Rough figures, taken from calculations and perturbed at random

- C (space group Fd-3m), vacancy of C next to a vacancy of C: approximate HSE06 E$_{CBM}$ - E(0/1-) 3.29 eV
- fluorite-type calcium difluoride (space group Fm$\bar{3}$m), Ge$_{i}$ migration, +2 charge state: approximate r2SCAN (remark: r2SCAN's barrier changed by -0.34 eV from the smaller supercell to the larger, so it may not be converged in the cell's size) migration energy (E$_{m}$) for three-dimensional transport 1.94 eV
- indium gallium zinc oxide (space group P2/m), Si$_{Ga}$-Zn$_{Ga}$ associate, long-range-ordered alloy: approximate HSE06 association energy for Si$_{Ga}^{1+}$ + Zn$_{Ga}^{1-}$ -> (Si$_{Ga}$–Zn$_{Ga}$)$^{0}$ (energy cost of separating the pair) 0.46 eV
- baddeleyite (zirconium(IV) oxide), Al$_{Zr}$-Cl$_{O}$ associate: approximate HSE06 (remark: the host may rearrange around Al_Zr–Cl_O(+4)) E(4+/0) - E$_{VBM}$ 0.28 eV
- zircon-type hafnium(IV) silicate (space group I4$_{1}$/amd), Ga$_{i}$ migration, +3 charge state: approximate r2SCAN migration energy along [0 0 1] 0.47 eV
- hafnium zirconate (space group Pc), Sc$_{Hf}$-W$_{Hf}$ associate, long-range-ordered alloy: approximate HSE06 association energy for Sc$_{Hf}^{1-}$ + W$_{Hf}^{1+}$ -> (Sc$_{Hf}$–W$_{Hf}$)$^{0}$ (energy cost of separating the pair) 0.28 eV
- θ-aluminum(III) oxide (space group C2/m), Fe$_{i}$ migration, +1 charge state, unpaired electrons: 3: approximate r2SCAN migration energy along [0 1 0] 0.11 eV
- zinc-blende SiGe (space group F-43m), Ga on Si's site next to Ga on Si's site, an ordered alloy: approximate HSE06 association energy for Ga$_{Si}^{1-}$ + Ga$_{Si}^{1-}$ + h⁺ -> (Ga$_{Si}$–Ga$_{Si}$)$^{1-}$ (energy cost of separating the pair) 0.36 eV
- c-diindium trioxide, Ga$_{In}$-Mo$_{In}$ associate: approximate HSE06 association energy for Ga$_{In}^{0}$ + Mo$_{In}^{3+}$ -> (Ga$_{In}$–Mo$_{In}$)$^{3+}$ (energy cost of separating the pair) 0.7 eV
- wurtzite aluminium nitride, Ca$_{Al}$-V$_{Al}$ associate: approximate HSE06 (remark: Ca_Al–v_Al(+2) can rearrange into a lower defect; the host may rearrange around Ca_Al–v_Al(+2); Ca_Al–v_Al can rearrange into a lower defect; v_Al can rearrange into a lower defect) association energy for p-type limit, E$_{F}$ = E$_{v}$ (energy cost of separating the pair) 1.87 eV
- monoclinic gallium sesquioxide, Hf$_{Ga}$-N$_{O}$ associate: approximate HSE06 association energy for Hf$_{Ga}^{1+}$ + N$_{O}^{1+}$ -> (Hf$_{Ga}$–N$_{O}$)$^{2+}$ (energy cost of separating the pair) -0.95 eV
- 4H-carborundum, Ti$_{Si}$-H$_{i}$ associate: approximate HSE06 E(1+/1-) - E$_{VBM}$ 1.68 eV
- zinc-blende cadmium(II) telluride, Cl$_{Te}$-V$_{Te}$ associate: approximate HSE06 (remark: the host may rearrange around Cl_Te–v_Te(+1)) E(3+/1+) - E$_{VBM}$ 1 eV
- polar orthorhombic hafnium(IV) oxide (space group Pca2$_{1}$), La$_{Hf}$-Zr$_{Hf}$ associate: approximate HSE06 association energy for La$_{Hf}^{0}$ + Zr$_{Hf}^{0}$ -> (La$_{Hf}$–Zr$_{Hf}$)$^{0}$ (energy cost of separating the pair) 0.12 eV
- zinc-blende gallium monophosphide (space group F$\bar{4}$3m), S$_{P}$-Zn$_{Ga}$ associate: approximate HSE06 association energy for n-type limit, E$_{F}$ = E$_{c}$ (energy cost of separating the pair) 0.72 eV
- WSe2 (space group P63/mmc), Mo migration by the interstitial mechanism, bulk 2H, charge +1, unpaired electrons: 5: approximate HSE06 migration barrier in the (0 0 1) plane 0.54 eV